- Mn2HfS6 [#42]: ML-r²SCAN+rVV10 vibrational free energy (50 K) 44 meV/atom
- Y2LaPd2 [#15]: ML-r²SCAN states at Fermi level 0.9 per eV per atom